Estimated by a model fitted to DFT

Ni$_{3}$B(001) (Pnma)/Nb$_{5}$B$_{6}$(010) (Cmmm) by ML-r2SCAN+rVV10 → W$_{sep}$ 5.38 J/m2
interface between Ti(0001) and B-terminated ZrB$_{2}$(0001) (aluminium diboride type) by ML-r2SCAN+rVV10 (remark: this method has passed no lab check, and failed one on pairs that react) → W$_{sep}$ 7.07 J/m2
YbSi$_{2}$(11-20) (P6/mmm)/YCu$_{5}$(11-21) (P6/mmm) by ML-r2SCAN+rVV10 → W$_{sep}$ 2.45 J/m2
LiH(100) (Fm-3m)/Gd$_{3}$BiO$_{3}$(100) (C2/m) by ML-r2SCAN+rVV10 → W$_{sep}$ 0.39 J/m2
Fe$_{3}$O$_{4}$(110) (Fd-3m)/FeRh(110) (Pm-3m) by ML-r2SCAN+rVV10 → W$_{sep}$ 2.57 J/m2
Fd-3m Y2Ti2O7(100) on R-3c GaF3(01-12) by ML-r2SCAN+rVV10 → W$_{sep}$ 1.38 J/m2
V$_{3}$B$_{4}$(112) (Immm)/KCl(100) (Fm-3m) by ML-r2SCAN+rVV10 (remark: this method failed a lab check: work of separation) → W$_{sep}$ 0.52 J/m2
I41/amd HfSiO4(100) on I4/mcm RbN3(001) by ML-r2SCAN+rVV10 → W$_{sep}$ 1.1 J/m2
P63/mcm Hf5Al3N(10-10) on Immm Ti3B4(001) by ML-r2SCAN+rVV10 → W$_{sep}$ 3.12 J/m2
CuI(100) (F-43m)/Li$_{3}$TaO$_{4}$(001) (C2/c) by ML-r2SCAN+rVV10 → W$_{sep}$ 0.52 J/m2
Ti$_{2}$O$_{3}$(0001) (R-3c)/NbAs$_{2}$(10-1) (C2/m) by ML-r2SCAN+rVV10 → W$_{sep}$ 1.91 J/m2
Pm-3n Nb3Ge(111) on P21/c Co2Al9(101) by ML-r2SCAN+rVV10 → W$_{sep}$ 3.9 J/m2